Machine-learning estimates (not calculations)

SrMg2RuH8 (P-3m1), at 300 K
functional: ML-r2SCAN
lattice contribution to thermal conductivity in the isotopically pure limit: 5.8 W/m-K

Cd2HgK2Te3S (C2), temperature: 300
functional: ML-r2SCAN
direction-averaged phonon thermal conductivity of the isotopically pure crystal at 300 K from the Boltzmann transport equation with r2SCAN: 0.36 W/m-K

Ni3W3Se4O8 (Pnna), temperature: 300
functional: ML-r2SCAN
direction-averaged phonon thermal conductivity of the isotopically pure crystal at 300 K from the Boltzmann transport equation with r2SCAN: 5.9 W/m-K

manganese(II) iodate (P21), at 300 K
functional: ML-r2SCAN
lattice contribution to thermal conductivity in the isotopically pure limit: 1.68 W/m-K

SnRa2O4 (Pna21), at 300 K
functional: ML-r2SCAN
lattice contribution to thermal conductivity in the isotopically pure limit: 1.06 W/m-K

SmRb3Sb2 (Pccm), temperature: 300
functional: ML-r²SCAN+rVV10
direction-averaged phonon thermal conductivity of the isotopically pure crystal at 300 K from the Boltzmann transport equation with r2SCAN: 0.46 W/m-K

CoBe4CuO6 (P-3m1), at 300 K
functional: ML-r²SCAN+U
lattice contribution to thermal conductivity in the isotopically pure limit: 120 W/m-K

SrRaF4 (P4/mmm), at 300 K
functional: ML-r2SCAN
lattice contribution to thermal conductivity in the isotopically pure limit: 4.5 W/m-K

ZnTeP2O7 (P-1), at 300 K
functional: ML-r²SCAN+U
lattice contribution to thermal conductivity in the isotopically pure limit: 2.64 W/m-K

Bi6Cr3ZnSr2O24 (P1), at 300 K
functional: ML-r²SCAN+U
lattice contribution to thermal conductivity in the isotopically pure limit: 1.14 W/m-K

ScLaBaO4 (C2/c)
functional: ML-r2SCAN
direction-averaged phonon thermal conductivity of the isotopically pure crystal at 300 K from the Boltzmann transport equation with r2SCAN: 2.57 W/m-K

CdSe2 (I4122), at 300 K
functional: ML-r²SCAN+rVV10
lattice contribution to thermal conductivity in the isotopically pure limit: 1.91 W/m-K